Neural-network predictions for real and hypothetical materials (not calculations):

formula  space group  system  theory  result
PtPd2Ta  I4/mmm, No. 139  -  ML-r²SCAN  bulk modulus 250 GPa
MnAc3N  Imma, No. 74  (100)-oriented surface  ML-r²SCAN  work function 2.61 eV
C13H9ClFNO  Cc  -  ML-HSE  predicted band gap 3.86 eV
V4BiSeO10F7  P-1  -  ML-r²SCAN  electronic permittivity 4.04
Co7Sc7Zr16Mg  Imm2, No. 44  -  ML-r²SCAN  formation energy -0.08 eV/atom
Ca2MgP2  C2/m, No. 12  (100)-oriented surface  ML-r²SCAN  ionization potential 3.61 eV
Sc3B4  C2/m, No. 12  -  ML-r²SCAN  shear modulus 119 GPa
Sm4CaSrB20O38  C2, No. 5  -  ML-r²SCAN  electronic permittivity 2.91